amorphous C32N20Hf36H12 at 2.903 g/cm³; ML-r2SCAN+rVV10 (remark: a learned potential made the glass); Young's modulus (Y) 304 GPa